These calculated values have been blurred a little, so none is exact

compound & case & theory & diffusion barrier (in all three dimensions) [eV] \\
\hline
Sc2O3 & interstitially diffusing Co with charge +1, bixbyite, unpaired electrons: 2 & approximate r2SCAN & 1.35 \\